Output of a DFT surrogate for materials that may not exist.

Calculations on YScAu4Si2 (R-3m) with ML-r2SCAN yield an estimated bandgap of 0.00 eV.
Calculations on the (01-1) surface of Sb4P3N3F2 (P-1) with ML-r2SCAN yield a surface formation energy of 0.16 J/m2.
Calculations on the (10-11) surface of Cr3Co2Ni3N2 (P6/mmm) with ML-RPBE yield a DFT-RPBE OH adsorption energy of -0.80 eV.
With ML-r2SCAN, we obtain for Pd₄Au₃Sn(101) surface (I4/mmm) a workfunction of 4.84 eV.
With ML-r2SCAN, we obtain for tantalum-germanium-selenium glass (46 at.% Ta, 9 at.% Ge and 45 at.% Se) (remark: a learned potential made the glass) an ε(0) of 17.9.
With ML-r2SCAN, we obtain for Ba₂Mg₂Sb₃(101̄) surface (C2/m) a surface formation energy of 0.46 J/m2.
With ML-r2SCAN, we obtain for MgAg₄P₃ (P4/mmm) an E_form of -0.01 eV/atom.
Calculations on diffusion of interstitial Ge in Sc₃Ge₄ (Cmcm) (path: the easiest) with ML-r2SCAN on a learned potential's paths yield an activation energy for migration of 0.32 eV.
With ML-r2SCAN, we obtain for AgMgPS₄(102) surface (I4̄) a valence band maximum below the vacuum level of 6.13 eV.
Calculations on Si₂₄.₆Al₉.₄Y₅.₁O₄₀.₈N₂₀.₁ glass with ML-r2SCAN (remark: a learned potential made the glass) yield a per-atom formation energy of -2.39 eV/atom.
Calculations on MgCa₂SrO₄ (Imma) with ML-r2SCAN yield a static ε_r of 21.1.
With ML-HSE06, we obtain for La3Ag2Bi3O10 (C2) an estimated bandgap of 2.84 eV.
With ML-r2SCAN with HSE06's shift, we obtain for Al₁₄.₃Nb₁₂.₇W₃.₃Si₂.₃O₆₇.₅ glass (remark: a learned potential made the glass; this method failed a lab check) an estimated optical band gap (Tauc) of 4.29 eV.
With ML-r2SCAN, we obtain for La₂₅.₁Zr₁₂.₄O₆₂.₅ glass (remark: a learned potential made the glass) an ε(0) of 25.6.
With ML-r2SCAN+rVV10, we obtain for the Ni(111)/monolayer PdS₂ junction an unrelaxed separation energy per unit area of 2.01 J/m2.
Calculations on La₂ZrN₃(001) surface (I4/mmm) with ML-RPBE yield a RPBE-calculated nitrogen adsorption energy ΔE_N* of -0.11 eV.